Machine-learning estimates, not calculations

Calculations on K on Si's site next to Sc on Si's site in 4H-SiC (P63mc) with estimated HSE06 yield an association energy for (K_Si–Sc_Si) (q = -1) formed from K_Si (q = 0) + Sc_Si (q = -1) (positive means attraction) of 0.34 eV.